Surrogate-model predictions

Ir (110) deposited on RbAgO (110)
functional: surrogate r2SCAN+rVV10
remark: this method failed a lab check: work of separation
work of separation W<sub>sep</sub>: 1.2 J/m²

Hf<sub>5</sub>Ge<sub>3</sub> (0001) deposited on Sc<sub>5</sub>Si<sub>3</sub> (0001)
functional: surrogate r2SCAN+rVV10
work of separation W<sub>sep</sub>: 3.47 J/m²

Zn (0001) deposited on MoO<sub>2</sub> (−101)
functional: surrogate r2SCAN+rVV10
remark: this method has passed no lab check, and failed one on pairs that react
work of separation W<sub>sep</sub>: 0.77 J/m²

Pm-3m NbRh3(100) on P4/mmm TiAlN2(001) [rock salt (100)]
functional: surrogate r2SCAN+rVV10
work of separation W<sub>sep</sub>: 3.49 J/m²

Ni<sub>2</sub>Si (001) deposited on PbSe (110)
functional: surrogate r2SCAN+rVV10
remark: this method failed a lab check: work of separation
work of separation W<sub>sep</sub>: 1.53 J/m²

CsPbCl<sub>3</sub> (100) deposited on TlBr (100)
functional: surrogate r2SCAN+rVV10
work of separation W<sub>sep</sub>: 0.39 J/m²

tetragonal YSi<sub>2</sub> (001) deposited on BaNb<sub>4</sub>O<sub>6</sub> (100)
functional: surrogate r2SCAN+rVV10
work of separation W<sub>sep</sub>: 2.16 J/m²

monoclinic MoO<sub>2</sub> (010) deposited on SrMg<sub>2</sub>Sb<sub>2</sub> (0001)
functional: surrogate r2SCAN+rVV10
remark: this method failed a lab check: work of separation
work of separation W<sub>sep</sub>: 1.12 J/m²

Cmcm HfGe2(010) on Pnma Sr2Sn(001)
functional: surrogate r2SCAN+rVV10
remark: this method failed a lab check: work of separation
work of separation W<sub>sep</sub>: 1.5 J/m²

Ta<sub>5</sub>B<sub>6</sub> (010) deposited on GaP (110)
functional: surrogate r2SCAN+rVV10
remark: this method failed a lab check: work of separation
work of separation W<sub>sep</sub>: 2.48 J/m²

MoSi<sub>2</sub> (001) deposited on K<sub>2</sub>UO<sub>4</sub> (001)
functional: surrogate r2SCAN+rVV10
remark: this method failed a lab check: work of separation
work of separation W<sub>sep</sub>: 0.4 J/m²

CuPd(110) on CaF2(111) (fluorite structure)
functional: surrogate r2SCAN+rVV10
remark: this method failed a lab check: a work of adhesion's change between two substrates
work of separation W<sub>sep</sub>: 0.53 J/m²

YGe<sub>3</sub> (010) deposited on TaNi<sub>2</sub> (110)
functional: surrogate r2SCAN+rVV10
work of separation W<sub>sep</sub>: 3.97 J/m²

Sb<sub>2</sub>Te (0001) deposited on BaAu<sub>2</sub>P<sub>4</sub> (111)
functional: surrogate r2SCAN+rVV10
remark: this method failed a lab check: work of separation
work of separation W<sub>sep</sub>: 0.75 J/m²

FeAl<sub>6</sub> (001) deposited on Bi<sub>2</sub>O<sub>2</sub>S (110)
functional: surrogate r2SCAN+rVV10
remark: this method failed a lab check: work of separation
work of separation W<sub>sep</sub>: 1.93 J/m²

OsSi (100) deposited on Pb<sub>3</sub>O<sub>4</sub> (100)
functional: surrogate r2SCAN+rVV10
work of separation W<sub>sep</sub>: 2.32 J/m²